Estimated by a model fitted to DFT

| compound | functional | W$_{sep}$ [J/m²] |
|---|---|---|
| I4$_1$/amd Sn(101)/Pbam Y$_4$C$_5$(010) junction | ML-estimated r²SCAN+rVV10 | 2.2 |
| C2/c ZrMo$_2$O$_8$(20$\bar{1}$)/F$\bar{4}$3m AlP(111)A junction | ML-estimated r²SCAN+rVV10 | 2 |